Estimates from a network trained on simulations.

compound, space group, functional, hole DOS effective mass [m₀]
YWN3, P3, ML-DFT-r2SCAN, 3.91
Li2SnO2F, P-1, ML-r2SCAN+U, 4.4